Output of a DFT surrogate for known or invented materials:

At the ML-r²SCAN level, Sc₂MgGaO [P4/mmm] shows a longitudinal sound speed of 7.02 km/s.

According to ML-r²SCAN, Fe2Ni6P [Cmmm] has a volume of 11.0 Å³/atom.

According to ML-r²SCAN, CaAgZn [P6₃/mmc] has a reflectance (550 nm) of 73.3 %.

According to ML-r²SCAN, Co4Au5Zn2 [P2/m] has a daylight through a 10 nm film of 23.7 %.